Estimates for ideal, clean interfaces

crystal, functional, remark, work of separation [J m-2]
MoO₂(001) [P4₂/mnm]/Pd(111) [Fm3̄m], ML-predicted r²SCAN+rVV10, -, 2.24
TiRe(100) [Pm3̄m]/RuSe₂(100) [Pa3̄], ML-predicted r²SCAN+rVV10, this method failed a lab check: work of separation, 3.14
NiGe(111) (MnP structure) with a Zr(0001) overlayer, ML-predicted r²SCAN+rVV10, "this method has passed no lab check, and failed one on pairs that react", 3.71
Im-3m Mo(110) on Im-3m V(110), ML-predicted r²SCAN+rVV10, -, 5.62
Y₂BiO₂(101) [I4/mmm]/Cu₆Sn₅(100) [C2/c], ML-predicted r²SCAN+rVV10, -, 1.18
P213 CoSi(100) on F-43m ZnTe(100), ML-predicted r²SCAN+rVV10, this method failed a lab check: work of separation, 1.34
WC(112̄0) [P6̄m2]/TiAlN₂(110) [P4/mmm] [rock salt (100)], ML-predicted r²SCAN+rVV10, -, 2.53
P-6m2 NbN(10-11) on I4/mcm Ta2Ni(101), ML-predicted r²SCAN+rVV10, -, 4.73
TiSi₂(010) [Fddd]/VNi₃(101) [I4/mmm], ML-predicted r²SCAN+rVV10, -, 4.58
BaF₂(111) [Fm3̄m]/CeO₂(110) [Fm3̄m], ML-predicted r²SCAN+rVV10, -, 0.89
B-terminated MgB₂(0001) (aluminium diboride structure) with a Be(0001) overlayer, ML-predicted r²SCAN+rVV10, "this method has passed no lab check, and failed one on pairs that react", 4.32
Cmcm V2B3(010) on Pnma TiB(001), ML-predicted r²SCAN+rVV10, -, 6.81